Estimated by a model fitted to DFT

Crystal, Method, Remark, Work of separation [J m⁻²]
RuAl(110) on rutile-type SiO2(110), ML-r2SCAN+rVV10, this method failed a lab check: a work of adhesion's change between two substrates, 0.99
Ce(001) on B-terminated VB2(0001), ML-r2SCAN+rVV10, "this method has passed no lab check, and failed one on pairs that react", 4.4
film of HgIn(11-20) on Mg(10-10), ML-r2SCAN+rVV10, -, 1.34
AgMg(110) on Ti2N(111), ML-r2SCAN+rVV10, "this method has passed no lab check, and failed one on pairs that react", 2.14
film of MoO3(100) on Cu2ZnGeTe4(001), ML-r2SCAN+rVV10, -, 0.3
film of NdTe(100) on MgPd(110), ML-r2SCAN+rVV10, -, 1.32
film of Zr3Ge(100) on ZrSi2(010), ML-r2SCAN+rVV10, -, 3.81
F-43m YPtSb(100) on P4/nmm LaOBr(001), ML-r2SCAN+rVV10, -, 0.43
film of NbRh3(111) on HfW2(111), ML-r2SCAN+rVV10, -, 5.65
film of Mg(0001) on YZn(110), ML-r2SCAN+rVV10, -, 1.68
film of Zr5Te4(100) on AlB2-type YSi2(11-20), ML-r2SCAN+rVV10, -, 0.64
film of Y6WO12(11-20) on NaBr(100), ML-r2SCAN+rVV10, -, 0.69